Machine-learning estimates, not calculations

| compound | functional | remark | work of separation W_sep [J m⁻²] |
|---|---|---|---|
| tetragonal Hf₃Ge₂(110) covered by hexagonal WC(112̄0) | ML-predicted r2SCAN+rVV10 | - | 4.8 |
| Ga(010)/zircon-structured YPO₄(100) stack | ML-predicted r2SCAN+rVV10 | this method failed a lab check: a work of adhesion's change between two substrates | 0.4 |
| P-3m1 Sb2Te(0001) on Im-3m Ta(110) | ML-predicted r2SCAN+rVV10 | - | 2.5 |
| fcc Ac(110) covered by hexagonal Hf(101̄1) | ML-predicted r2SCAN+rVV10 | - | 2.2 |
| β-Ta₂N(101̄0) covered by cubic Nb₃Ge(100) | ML-predicted r2SCAN+rVV10 | - | 5.3 |
| orthorhombic RuP₂(010) covered by orthorhombic Cs₂S₃(110) | ML-predicted r2SCAN+rVV10 | - | 0.5 |
| Fm-3m LuS(100) on Pnnm PtO2(010) | ML-predicted r2SCAN+rVV10 | this method failed a lab check: work of separation | 5 |
| trigonal CaO₂H₂(0001) covered by hexagonal MgB₂(101̄1) | ML-predicted r2SCAN+rVV10 | this method failed a lab check: work of separation | 0.5 |
| rhombohedral NaErS₂(0001) covered by rhombohedral YOF(0001) | ML-predicted r2SCAN+rVV10 | - | 0.4 |
| P-3m1 HfTe2(0001) on R-3m LiCoO2(10-14) | ML-predicted r2SCAN+rVV10 | this method failed a lab check: work of separation | 0.4 |
| orthorhombic Bi₂TeO₆(010) covered by orthorhombic PtGe(001) | ML-predicted r2SCAN+rVV10 | this method failed a lab check: work of separation | 1.5 |
| cubic Si(100) covered by fluorite ThO₂(110) | ML-predicted r2SCAN+rVV10 | - | 1.2 |
| pyrochlore La₂Zr₂O₇(110) covered by orthorhombic Y₃TaO₇(100) | ML-predicted r2SCAN+rVV10 | - | 2.5 |
| cubic TmAu(100) covered by CsCl-type TbZn(111) | ML-predicted r2SCAN+rVV10 | - | 2.7 |
| trigonal CaMg₂As₂(0001) covered by hexagonal WC(101̄1) | ML-predicted r2SCAN+rVV10 | this method failed a lab check: work of separation | 2.1 |
| orthorhombic YFeO₃(110) covered by L12 NbRh₃(111) | ML-predicted r2SCAN+rVV10 | this method failed a lab check: work of separation | 2.5 |